At the ML-DFT (r2SCAN) level, CdIn4P4Se (R3m) shows a static dielectric constant ε0 of 12.3.